CdLiKSeSO6 (R-3m) by ML-r2SCAN → phonon contribution to the Helmholtz free energy (T = 298 K) 36 meV atom⁻¹
Co3Zr2Sc (P4/mmm) by ML-r2SCAN → D(EF) 0.42 per eV per atom
BiSbO2S (P21/m), at 300 K by ML-r2SCAN → cutoff frequency for 50% of the phonon heat transport 36 cm⁻¹
LiNaSm3S7 (P63) by ML-r2SCAN → phonon contribution to the Helmholtz free energy (T = 298 K) -13 meV atom⁻¹
Nb3RhAs (Cmcm) by ML-r2SCAN → product of resistivity and electron mean free path along the least favourable axis 23 ×10⁻¹⁶ Ω m²
MnCa14Sb (P-6m2) by ML-r2SCAN → formation enthalpy with spin-orbit coupling -0.1 eV/atom
CuScS2 (P63mc) by ML-r2SCAN → elastic modulus c12 61 GPa
Au7PtPd4 (P-3m1) by ML-r2SCAN → density ρ 17 g cm⁻³
InNi2Y6 (Immm) by ML-r2SCAN → magnetic moment per atom 0.00 μB/atom
AuNiZr2S (P4/mmm) by ML-r2SCAN → 700–1350 nm absorption cross section per volume of a sphere in water in the small-particle limit 5.9 μm²/μm³
Cu2La3 (C2/c) by ML-r2SCAN → product of bulk resistivity and mean free path (ρ0λ) along the optimal axis 21 ×10⁻¹⁶ Ω m²
a-Si0.6Al0.27Mg0.13Ox by ML-r2SCAN+rVV10 (remark: a learned potential made the glass) → bond length averaged over all bonds 1.73 angstrom
Bi2GaAs3 (P-4m2) by ML-r2SCAN → mean sound velocity vm 2.1 km/s
Pt8Ca (I4/mmm) by ML-r2SCAN → D(EF) with spin-orbit interaction 1.0 per eV per atom
MnNi6Rh2 (C2/m) by ML-r2SCAN → real relative permittivity (n² − k²) at 633 nm -12
V2SiO6 (C2/m) by ML-r2SCAN+U shifted to the HSE06 gap → birefringence in the long-wavelength limit 0.26
Au12CaSi4O27 (P-3) by ML-r2SCAN → ionic dielectric constant ε_ion 2.9
Y3Sb5O12 (I-43m) by ML-r2SCAN → zero-point energy (ZPE) 58 meV atom⁻¹
CaRuO3 (calcium ruthenium trioxide) (C2/m), T = 300 K by ML-r2SCAN → coherences' conductivity κC as a percentage of total lattice thermal conductivity 2
BiNaSi2O6 (C2/c) by ML-HSE06 → predicted min. direct gap 5.2 eV
K2Ca2US6 (C2/m) by ML-r2SCAN+rVV10 → energy separation to the next conduction band 0.2 eV
Sr2OS (Pmn21) by ML-r2SCAN+rVV10 → B/G 1.8
In2PtRhMg4 (P-6m2) by ML-r2SCAN → interband ε2 at 1 eV 15
Si3BiC4N2 (P-4m2) by ML-r2SCAN+rVV10 → elastic modulus c33 145 GPa